Estimated by a model fitted to DFT

| crystal | method | work of separation (WoS) [J/m^2] |
|---|---|---|
| Nb₂₁S₈ (110) [I4/m] on TaN (112̄0) [P6̄m2] | ML-predicted r²SCAN+rVV10 | 4.35 |
| LaCd (111) [Pm3̄m] on VIr₃ (110) [Pm3̄m] | ML-predicted r²SCAN+rVV10 | 3.77 |